ML-r2SCAN gives AlGaPd12Au4 in C2/m an unscreened plasma frequency of 4.0 eV.
ML-r2SCAN predicts that Hf6Sc2Zn3Ni2Pt3 in P-42m has an unscreened plasma frequency of 2.6 eV.